Estimated by a model fitted to DFT

Q: What does estimated r2SCAN+rVV10 give for a tungsten carbide (10-11)/titanium trialuminide (112) junction?
A: The work of separation is 3.73 J/m².

Q: What does estimated r2SCAN+rVV10 give for Fm-3m NaCl(100) on Fm-3m CaO(100)?
A: The work of separation is 0.34 J/m².

Q: What does estimated r2SCAN+rVV10 give for a monoclinic zirconia(110)/MgPdF6(11-20) junction?
A: The work of separation is 1.31 J/m².

Task: estimate the estimated r2SCAN+rVV10 result for an iron disulfide (100)/cadmium diphosphide (100) junction.
Answer: work of separation 1.05 J/m²